Machine-learning estimates, not calculations

diamond cubic Si, Al on Si's site next to Au on Si's site
functional: ML-HSE06
energy released by the reaction Al_Si(-1) + Au_Si(+1) → Al_Si–Au_Si(0): 1.14 eV

α-quartz SiO2 [P3221], complex of barium in place of one silicon atom and carbon replacing an oxygen atom
functional: ML-predicted HSE06
binding energy (attraction positive) for Ba_Si(0) + C_O(+2) → Ba_Si–C_O(+2): 7.25 eV

InGaAs2, Be in interstitial configuration carrying total charge 0, ordered zinc-blende
functional: surrogate HSE06
energy barrier for diffusion (excluding formation): 0.84 eV

Hf0.5Zr0.5O2 in hafnia's polar orthorhombic form, with Hf and Zr in alternate (001) planes, +2 state of Si(i)
functional: estimated r2SCAN
kinetic barrier to long-range diffusion: 1.68 eV

ZrSiO4 [I41/amd], -1 state of interstitial N, zircon-type
functional: ML-predicted r2SCAN
migration enthalpy: 1.33 eV

4H-SiC, Cl_C-N_C complex
functional: ML-predicted HSE06
remark: shallow levels aren't counted
distance of the +2/+1 level below the conduction band: 0.97 eV

hexagonal BN, Nb at a B site paired with an O atom occupying a N site
functional: estimated HSE06
pair binding energy at total charge +2: -0.08 eV

ZnO [P63mc], 0 state of interstitial Ni atoms, wurtzite
functional: ML-predicted r2SCAN
rate-limiting migration barrier: 0.72 eV

HfO2 [Pca21], nearest-neighbor pair of interstitial F and Cu at a Hf site
functional: surrogate HSE06
binding energy (positive if they attract) (Cu_Hf(+1) + F_i(0) → Cu_Hf–F_i(+1)): 1.21 eV

diamond, single Si atom replacing C adjacent to one B atom in place of a host C atom
functional: surrogate HSE06
binding energy (positive if they attract) (Fermi level at the valence band's top): 0.58 eV

GaSb [F-43m], substitutional Ta on the Ga sublattice diffusing with a Ga vacancy [-3], zinc-blende
functional: ML-predicted r2SCAN
long-range migration barrier: 1.96 eV

LiTaO3 [R3c], interstitially diffusing Au, q = -1, rhombohedral
functional: ML-predicted r2SCAN
hopping barrier for long-range diffusion: 1.1 eV

β-Ga2O3, Y_Ga-V_O complex
functional: ML-estimated HSE06
binding energy for E_F pinned at the conduction band's bottom: -0.02 eV

tungstenite (WS2) [P63/mmc], complex of substitutional Ag on the W sublattice and B on the W site
functional: estimated HSE06
remark: shallow levels aren't counted
energy of the 0/-1 transition above the valence band top: 0.38 eV

zinc-blende GaAs, first-neighbour pair formed by a single Ba atom replacing Ga and the As monovacancy
functional: ML-HSE06
remark: shallow levels aren't counted
ε(0/-2) − E_V: 1.12 eV

sapphire (Al2O3), extra, interstitial Cu atom next to a Na atom at an interstitial site
functional: surrogate HSE06
remark: shallow levels aren't counted
+4/+3 ionization level above the VBM: 0.46 eV

HfSiO4 [I41/amd], Cl on O's site next to F on O's site
functional: ML-predicted HSE06
binding energy associated with Cl_O(-1) + F_O(-1) → Cl_O–F_O(-2): 0.28 eV

cuprite Cu2O, complex of iodine on the oxygen site and zirconium on the copper site
functional: estimated HSE06
remark: shallow levels aren't counted
energy of the +1/0 transition above the valence band top: 0.76 eV

2H-AlN, H at an interstitial site immediately neighbouring N at a site normally held by Al
functional: ML-predicted HSE06
binding energy when E_F lies at the conduction band's bottom: 0.79 eV

baddeleyite (ZrO2), complex of Fe in place of one Zr atom and a Mo_Zr substitution
functional: ML-estimated HSE06
fixed-charge binding energy (q = +3): -0.27 eV

diamond-cubic Ge [Fd-3m], vacancy of Ge next to interstitial vanadium (V, which isn't a vacancy)
functional: ML-HSE06
binding energy (positive if they attract) (v_Ge(-2) + vanadium_i(+1) → v_Ge–vanadium_i(-1)): 2.65 eV

wurtzite BeO, substitutional Mo on the Be site directly beside one Co atom in an interstitial position
functional: surrogate HSE06
E_B (neutral): 1.97 eV

YF3, +2 state of interstitial Ge, orthorhombic
functional: ML-predicted r2SCAN
hopping barrier for long-range diffusion: 1.38 eV

zinc-blende InP [F-43m], N at a site normally held by P and the Ga-on-P substitution on neighbouring sites
functional: ML-HSE06
binding energy (positive if they attract) (between neutral defects): 0.38 eV

hexagonal GaN, first-neighbour pair formed by the Ge_Ga substitutional defect and one Ni atom in place of a host Ga atom
functional: ML-predicted HSE06
neutral complex dissociation energy: 2.7 eV

SiGe [F-43m], Mg migration by the interstitial mechanism, ordered zinc-blende, charge 0
functional: ML-HSE06
diffusion barrier: 1.36 eV

InGaZnO4 [P2/m], Y_Zn substitutional defect with W occupying one In site as its nearest neighbour, an ordered alloy
functional: ML-estimated HSE06
binding energy with the Fermi level at mid-gap: -0.66 eV

CaF2 [Fm-3m], Au migration by the interstitial mechanism, fluorite-type, charge +1
functional: ML-estimated r2SCAN
migration barrier: 1.25 eV

cubic Y2O3, complex of a Ca_Y substitution and a Cl_i interstitial
functional: ML-estimated HSE06
binding energy (positive if they attract) (Fermi level at the conduction band's bottom): 0.04 eV

MgO [Fm-3m], Li in place of one Mg atom next to an extra, interstitial Ni atom
functional: ML-estimated HSE06
binding energy (positive if they attract) (Li_Mg(-1) + Ni_i(0) → Li_Mg–Ni_i(-1)): 0.4 eV

SrTiO3, interstitial H atoms with charge -1, tetragonal
functional: surrogate HSE06
migration barrier: 0.81 eV

α-quartz GeO2 [P3121], W at a site normally held by Ge next to one Be atom in an interstitial position
functional: estimated HSE06
binding energy in the neutral charge state: 0.87 eV